This document contains no calculations or measurements, only machine-learned estimates of what each named method would give. Some random noise has been added.

ML-estimated r2SCAN energy of segregation (dopant at the optimal interface site minus dopant in the semiconductor) for one Fe atom in an interstitial position at the interface of Nb3Ir on Si(111) (remark: an idealized interface): about -2.12 eV.
We report the ML-estimated r2SCAN interface segregation energy (lowest-energy interface site minus semiconductor bulk site) for the Co_i defect at the interface that Ge(001) forms with amorphous AlLaO3 (remark: an idealized interface; a learned potential made the glass) as about -0.84 eV.
At the ML-estimated r2SCAN level, the interface segregation energy for As at a site normally held by Si in the interfacial region of VGe2 (CrSi2 type)/Si(111) (remark: an idealized interface) is about -0.7 eV.
Checked the ML-estimated r2SCAN segregation energy (dopant energy at the best interface site minus that inside the semiconductor) for Al at a site normally held by Si located at the SiGe(001)/Hf2Si (CuAl2 type) boundary (remark: an idealized interface) and got about -1.0 eV.
Checked the ML-estimated r2SCAN bulk-to-interface segregation energy for In occupying one Ge site at the Ge(111) face beneath a layer of Al (remark: an idealized interface) and got -0.89 eV.
In ML-estimated r2SCAN, the interface segregation energy (referenced to the dopant inside the semiconductor, negative if the best interface site attracts it) associated with an extra Mn atom between lattice sites at the interface that Si(110) forms with Mo3Ge (A15) (remark: an idealized interface) is -2.53 eV.
This section concerns one Hf atom in an interstitial position at the interface that SiGe(110) forms with Er2Pt (relaxed from COD 1524412) (remark: an idealized interface), whose segregation energy (best interface site versus semiconductor bulk, negative values favour pile-up) in ML-estimated r2SCAN is -2.24 eV.
The segregation energy (energy change on moving the dopant from inside the semiconductor to its most stable interface site) obtained with ML-estimated r2SCAN for the Hf interstitial at the buried interface of Hf3Si2-covered Si(001) (remark: an idealized interface) is -2.49 eV.
Modelling vanadium at an interstitial site where Cd (hcp) meets Si(001) (remark: an idealized interface) with ML-estimated r2SCAN, one finds that the segregation energy per atom (most stable interface position minus a position inside the semiconductor) is -1.1 eV.
ML-estimated r2SCAN energy of segregation (dopant at the optimal interface site minus dopant in the semiconductor) for one B atom in an interstitial position located at the SiGe(110)/ZrMo2 (relaxed from COD 1522745) boundary (remark: an idealized interface): about -3.3 eV.
The segregation energy (minimum dopant energy over interface sites minus its energy within the semiconductor) for the GdSi2/Si(110) heterointerface hosting Ge at a site normally held by Si (remark: an idealized interface), according to ML-estimated r2SCAN, is -0.1 eV.
For reference, the ML-estimated r2SCAN bulk-to-interface segregation energy for the S interstitial at the Ge(001) face beneath a layer of YGe (remark: an idealized interface) is -3.2 eV.
This section concerns substitutional As on the Ge site placed at the Ni2Ge-on-Ge(001) interface (remark: an idealized interface), whose interface segregation energy (lowest-energy interface site minus semiconductor bulk site) in ML-estimated r2SCAN is -1.1 eV.
Modelling one N atom in place of a host Si atom where Mo2C meets SiGe(001) (remark: an idealized interface) with ML-estimated r2SCAN, one finds that the segregation energy (negative when the best interface site is more stable than a site inside the semiconductor) is -3.3 eV.
ML-estimated r2SCAN puts the solute segregation energy (energy with the dopant at its preferred interface site less that with it in the semiconductor) for the Ag_i defect in the interfacial region of ZrGe/SiGe(001) (remark: an idealized interface) at -2.31 eV.
For the bulk-to-interface transfer energy (dopant energy at the best interface site minus that in the semiconductor) of a single Cu interstitial at the plane of contact between amorphous Y0.9Hf0.1O1.55 and SiGe3(001) (remark: an idealized interface; a learned potential made the glass), ML-estimated r2SCAN yields -1.2 eV.
Here the best-site segregation energy (interface minus semiconductor interior) for one Fe atom in an interstitial position in the interfacial region of VN/Si(110) (remark: an idealized interface) is given by ML-estimated r2SCAN as about -0.7 eV.
The ML-estimated r2SCAN number for the segregation energy per dopant atom of an extra O atom between lattice sites at the interface between Ni2Ga3 (relaxed from COD 7221118) and Si(110) (remark: an idealized interface) is -0.7 eV.
